Estimated by a model fitted to DFT

Crystal, Case, Functional, Remark, Result
monoclinic hafnium oxide, complex formed by a P dopant on a Hf site and interstitial vanadium, surrogate HSE06, shallow levels aren't counted, (-1/-2) defect level above the top of the valence band 4.6 eV
α-Al2O3, 1NN complex of Ga occupying one O site with Te on the O sublattice, surrogate HSE06, shallow levels aren't counted, +7/+5 charge-state transition energy above the VBM 0.44 eV